Values estimated by a neural network for known or invented materials:

(11-20)-oriented MnBaO$_{2}$ surface in R-3m | ML-DFT (r2SCAN) | surface formation energy: 0.49 J/m2
(01-11)-oriented PrK$_{2}$CsSb$_{2}$O$_{6}$ surface in P-3 | ML-DFT (r2SCAN) | surface formation energy: 0.39 J/m2
(110)-oriented Sc$_{2}$Sr$_{4}$NaB$_{8}$O$_{18}$ICl$_{2}$ surface in P4$_{2}$nm | ML-DFT (r2SCAN) | surface formation energy: 0.88 J/m2
(0001)-oriented ZnIr$_{2}$Li surface in P6$_{3}$/mmc | ML-DFT (r2SCAN) | surface formation energy: 1.38 J/m2